1. KLi2Cr3Te6O18 (space group P-1): ML-r2SCAN+U+rVV10 mean electron mass 3.7 m_e